Formula & Symmetry & Case & Method & Remark & Result \\
\hline
Al2 Bi3 Fe8 O36 Rh4 Ta3(001) slab & Pmma & from the bulk band edges & ML-r2SCAN+U & - & ionization potential 6.08 eV \\
two-layer Y$_{2}$SeS$_{2}$ & - & - & ML-r2SCAN+rVV10 & this method failed a lab check & energy per unit area required to separate the layers 0.285 J m-2 \\